Machine-learning estimates, not calculations

- interface between Ga(010) and NaTaO3(010): estimated r²SCAN+rVV10 (remark: this method failed a lab check: a work of adhesion's change between two substrates) work of separation 0.54 J/m²
- Fm-3m HfO2(111) on P63/mmc LaSeF(0001): estimated r²SCAN+rVV10 work of separation 1.29 J/m²
- P4/mmm TiAl(001) on P6/mmm CoSn(10-10): estimated r²SCAN+rVV10 work of separation 3.84 J/m²
- orthorhombic WTe2(001) on rhombohedral KDyS2(10-14): estimated r²SCAN+rVV10 (remark: this method failed a lab check: work of separation) work of separation 0.28 J/m²
- hexagonal Mn5Ge3(10-10) on cubic In2O3(110): estimated r²SCAN+rVV10 (remark: this method failed a lab check: work of separation) work of separation 1.81 J/m²
- cubic Pd3Sn(100) on bct In(110): estimated r²SCAN+rVV10 work of separation 3.11 J/m²
- interface between TiN(001) and B2O3(01−11): estimated r²SCAN+rVV10 (remark: this method failed a lab check: a work of adhesion's change between two substrates) work of separation 0.83 J/m²
- Pm-3m SrTl(110) on R-3m KYS2(10-14): estimated r²SCAN+rVV10 (remark: this method failed a lab check: work of separation) work of separation 0.67 J/m²
- monoclinic La2Si2O7(001) on monoclinic MgMoO4(110): estimated r²SCAN+rVV10 work of separation 0.75 J/m²
- Pm-3m NbIr3(100) on Fm-3m CaF2(110): estimated r²SCAN+rVV10 (remark: this method failed a lab check: work of separation) work of separation 1.08 J/m²
- Fm-3m Ac(111) on P-6m2 NbN(10-10): estimated r²SCAN+rVV10 work of separation 2.74 J/m²
- monoclinic Sr2Ru3O10(10-1) on cubic ZrIr3(110): estimated r²SCAN+rVV10 work of separation 4.04 J/m²
- cubic YbHg(110) on B1 HoAs(100): estimated r²SCAN+rVV10 work of separation 1.47 J/m²
- interface between Sc(0001) and W2C(101): estimated r²SCAN+rVV10 (remark: this method has passed no lab check, and failed one on pairs that react) work of separation 4.4 J/m²
- hexagonal HfB2(11-20) on cubic LuRh2(111): estimated r²SCAN+rVV10 work of separation 4.56 J/m²
- B2 YbIn(110) on cubic YZn(110): estimated r²SCAN+rVV10 work of separation 1.91 J/m²
- interface between La(111) and VB(111): estimated r²SCAN+rVV10 (remark: this method has passed no lab check, and failed one on pairs that react) work of separation 3.01 J/m²
- interface between Sr(001) and W-terminated WC(0001): estimated r²SCAN+rVV10 (remark: this method has passed no lab check, and failed one on pairs that react) work of separation 1.83 J/m²
- orthorhombic CdP2(010) on triclinic HfZrO4(001) [baddeleyite (001)]: estimated r²SCAN+rVV10 work of separation 0.59 J/m²
- cubic Rb2Se(110) on tetragonal CdSnP2(110): estimated r²SCAN+rVV10 work of separation 0.71 J/m²
- fluorite-type PtIn2(110) on AlB2-type ThNi2(10-10): estimated r²SCAN+rVV10 work of separation 2.87 J/m²
- orthorhombic LaRh(010) on tetragonal ZnF2(110): estimated r²SCAN+rVV10 (remark: this method failed a lab check: work of separation) work of separation 1.43 J/m²
- P41212 SiO2(100) on F-43m VFeSb(110): estimated r²SCAN+rVV10 work of separation 2.14 J/m²
- I4/mmm TiAl3(001) on Fm-3m Pd(110): estimated r²SCAN+rVV10 work of separation 5.17 J/m²